Machine-learning estimates, not calculations

With estimated r²SCAN+rVV10, we obtain for the tetragonal MgF2 (101)/cubic Ge (100) interface a work per unit area to separate the interface into two free surfaces of 0.45 J m-2.
With estimated r²SCAN+rVV10, we obtain for the rhombohedral ZnGeO3 (0001)/hexagonal CdSe (0001)B interface a work per unit area to separate the interface into two free surfaces of 0.78 J m-2.
Calculations on the monoclinic TaAs2 (10-1)/orthorhombic MoGe2 (100) interface with estimated r²SCAN+rVV10 yield a work per unit area to separate the interface into two free surfaces of 2.91 J m-2.
With estimated r²SCAN+rVV10, we obtain for Sr(111) on Ti-ended PbTiO3(100) (tetragonal perovskite structure) (remark: this method failed a lab check: a work of adhesion's change between two substrates) a reversible work per unit area to separate the interface into two free surfaces of 2.31 J m-2.
With estimated r²SCAN+rVV10, we obtain for P-6m2 WN(0001) on Pm-3m PaIr3(110) a work per unit area to separate the interface into two free surfaces of 5.91 J m-2.
With estimated r²SCAN+rVV10, we obtain for the rhombohedral PdCoO2 (01-15)/hexagonal Ti3Se4 (10-10) interface a work per unit area to separate the interface into two free surfaces of 2.32 J m-2.
Calculations on the orthorhombic Hf3AlN (021)/cubic YSe (100) interface with estimated r²SCAN+rVV10 yield a work per unit area to separate the interface into two free surfaces of 1.71 J m-2.
Calculations on the hexagonal RhTe (10-10)/tetragonal CdSnP2 (100) interface with estimated r²SCAN+rVV10 (remark: this method failed a lab check: work of separation) yield a work per unit area to separate the interface into two free surfaces of 1.14 J m-2.
Calculations on P63/mcm Zr5Si3(0001) on P63/mmc PtSb(10-11) with estimated r²SCAN+rVV10 yield a work per unit area to separate the interface into two free surfaces of 3.69 J m-2.
Calculations on the tetragonal PrSF (001)/tetragonal Cu2ZnSnS4 (100) interface with estimated r²SCAN+rVV10 yield a work per unit area to separate the interface into two free surfaces of 0.45 J m-2.
Calculations on Fd-3m HfW2(111) on Pa-3 SrN2O6(111) with estimated r²SCAN+rVV10 (remark: this method failed a lab check: work of separation) yield a work per unit area to separate the interface into two free surfaces of 5.19 J m-2.
With estimated r²SCAN+rVV10, we obtain for the cubic Cu (110)/tetragonal NiSi3P4 (100) interface (remark: this method failed a lab check: work of separation) a work per unit area to separate the interface into two free surfaces of 2.24 J m-2.
Calculations on Sc (0001) in contact with Na2O (111) with estimated r²SCAN+rVV10 (remark: this method failed a lab check: a work of adhesion's change between two substrates) yield a reversible work per unit area to separate the interface into two free surfaces of 0.6 J m-2.
With estimated r²SCAN+rVV10, we obtain for the hexagonal Re (10-10)/orthorhombic AuSn4 (010) interface a work per unit area to separate the interface into two free surfaces of 2.67 J m-2.
Calculations on the cubic Co2FeAl (111)/TiO2 (101) [P42/mnm] interface with estimated r²SCAN+rVV10 (remark: this method failed a lab check: work of separation) yield a work per unit area to separate the interface into two free surfaces of 1.92 J m-2.
Calculations on Pd (111) in contact with N-terminated Ta2N (−12−11) with estimated r²SCAN+rVV10 (remark: this method has passed no lab check, and failed one on pairs that react) yield a reversible work per unit area to separate the interface into two free surfaces of 3.92 J m-2.
With estimated r²SCAN+rVV10, we obtain for the TaN (10-10) [P-6m2]/cubic YPd3 (100) interface a work per unit area to separate the interface into two free surfaces of 2.84 J m-2.
Calculations on TiN (001) in contact with PdCoO2 (01−12) with estimated r²SCAN+rVV10 (remark: this method has passed no lab check, and failed one on pairs that react) yield a reversible work per unit area to separate the interface into two free surfaces of 1.81 J m-2.
With estimated r²SCAN+rVV10, we obtain for the tetragonal V8N (110)/cubic VH2 (110) interface a work per unit area to separate the interface into two free surfaces of 4.46 J m-2.
With estimated r²SCAN+rVV10, we obtain for Fm-3m YSe(100) on I4/mmm La2O2Te(102) (remark: this method failed a lab check: work of separation) a work per unit area to separate the interface into two free surfaces of 0.9 J m-2.
With estimated r²SCAN+rVV10, we obtain for the monoclinic Cu6Sn5 (100)/cubic SrTe (100) interface (remark: this method failed a lab check: work of separation) a work per unit area to separate the interface into two free surfaces of 0.66 J m-2.
With estimated r²SCAN+rVV10, we obtain for the tetragonal V5Si3 (100)/cubic ScAuSn (100) interface (remark: this method failed a lab check: work of separation) a work per unit area to separate the interface into two free surfaces of 2.65 J m-2.
With estimated r²SCAN+rVV10, we obtain for Ir (111) in contact with RhSi (110) (remark: this method has passed no lab check, and failed one on pairs that react) a reversible work per unit area to separate the interface into two free surfaces of 3.89 J m-2.
Calculations on the hexagonal ZrB2 (0001)/rhombohedral Y6WO12 (11-20) interface with estimated r²SCAN+rVV10 (remark: this method failed a lab check: work of separation) yield a work per unit area to separate the interface into two free surfaces of 1.76 J m-2.
Calculations on the cubic Cr3Si (111)/cubic CaTe (100) interface with estimated r²SCAN+rVV10 (remark: this method failed a lab check: work of separation) yield a work per unit area to separate the interface into two free surfaces of 1.29 J m-2.
Calculations on the cubic TbZn (100)/tetragonal Co2B (110) interface with estimated r²SCAN+rVV10 yield a work per unit area to separate the interface into two free surfaces of 4.19 J m-2.
With estimated r²SCAN+rVV10, we obtain for I4/mmm HfH2(101) on Fm-3m LaTe(100) a work per unit area to separate the interface into two free surfaces of 1.02 J m-2.
With estimated r²SCAN+rVV10, we obtain for the tetragonal MoO2 (101)/hexagonal Nb2GaC (0001) interface a work per unit area to separate the interface into two free surfaces of 4.08 J m-2.
With estimated r²SCAN+rVV10, we obtain for the cubic ZrRu (100)/cubic Ir (111) interface a work per unit area to separate the interface into two free surfaces of 5.42 J m-2.
Calculations on the tetragonal Mo5Si3 (100)/orthorhombic InI (010) interface with estimated r²SCAN+rVV10 (remark: this method failed a lab check: work of separation) yield a work per unit area to separate the interface into two free surfaces of 1.48 J m-2.
Calculations on Bi (0001) in contact with LiCl (110) with estimated r²SCAN+rVV10 (remark: this method failed a lab check: a work of adhesion's change between two substrates) yield a reversible work per unit area to separate the interface into two free surfaces of 0.21 J m-2.
With estimated r²SCAN+rVV10, we obtain for the tetragonal W5Si3 (100)/cubic RbH (100) interface (remark: this method failed a lab check: work of separation) a work per unit area to separate the interface into two free surfaces of 1.38 J m-2.